ScZr2B2N2 [R-3m] was studied in ML-DFT (PBEsol), where its bulk resistivity at room temperature equals 12.3 μΩ-cm.

Within ML-r2SCAN meta-GGA, an amorphous SiO2/HfO2 stack with an oxide layer whose cations are 50% cerium and 50% polonium (remark: a learned potential made the glass; this method failed a lab check; the HfO2 is largely crystalline) is found to have a threshold voltage shift of -0.709 V.

PuUH2Br3F [P21] was studied in ML-r²SCAN+rVV10, where its E_form equals -1.82 eV per atom.

Within ML-r²SCAN with HSE06's shift, amorphous Sn37Bi13Te30Se20 (remark: a learned potential made the glass; this method failed a lab check) is found to have an estimated Tauc-plot optical bandgap of 0.57 eV.

Within ML-G0W0 with spin-orbit coupling, SrZn2GeSO4 [P-1] is found to have an estimated bandgap of 4.52 eV.

Within ML-r2SCAN meta-GGA, an isolated In impurity in hafnium metal [P6_3/mmc] is found to have a solution energy E_sol (elemental solute reference) of -0.57 eV.

amorphous Co68Ni10Te18K4 was studied in ML-r2SCAN meta-GGA (remark: a learned potential made the glass), where its gravimetric density equals 7.78 g/cm^3.

Mo2O3(PO4)2 [I-4] was studied in ML-r2SCAN meta-GGA, where its rigidity modulus equals 36.4 GPa.